formula & theory & remark & gravimetric density [g cm⁻³] \\
\hline
a-In₂O₃-ZnO-ZrO₂ (28.1 mol% ZnO and 15.6 mol% ZrO₂, balance In₂O₃) & ML-r2SCAN+rVV10 & a learned potential made the glass & 6.55 \\
Co₇₁Ni₁₈W₁₁ amorphous alloy & ML-DFT (r2SCAN) & a learned potential made the glass & 10.58 \\
amorphous Mo61B36Ti3 & ML-DFT (r2SCAN) & a learned potential made the glass & 8.59 \\
amorphous Co63P23B14 & ML-DFT (r2SCAN) & a learned potential made the glass & 7.45 \\